Ac2Re2O7 [Fd-3m] | ML-HSE06 hybrid DFT | estimated electronic band gap: 2.25 eV
Ti4TcWO12 [P2_1, #4] | ML-r²SCAN+U | valence-band hole effective mass: 7.4 m₀
FrKHgCl4 [P21/m] | ML-r²SCAN+rVV10 | valence-band hole effective mass: 1.74 m₀
amorphous Sr49Ga39Ta12 oxynitride with 7% N | ML-HSE06 hybrid DFT (remark: a learned potential made the glass) | estimated energy gap including band tails: 4.09 eV
Pm-3m HoTl(110) on P42/nmc ZrO2(001) | ML-r²SCAN+rVV10 with HSE06 band edges (remark: this method failed a lab check; 4f levels left out) | Ec − EF at the interface: 0.80 eV
Sc2PoS2 [Immm], at 300 K | ML-r2SCAN meta-GGA | phonon thermal conductivity of the isotopically pure crystal: 5.1 W m-1 K-1
cubic NbN(100) deposited on orthorhombic NiSi(011), lattice match 2 | ML-r²SCAN+rVV10 (remark: this method failed a lab check) | work of separation: 2.03 J m⁻²
PrCeNiCu2 (001) [P4/n, #85] | ML-GGA-PBEsol | electron work function: 2.94 eV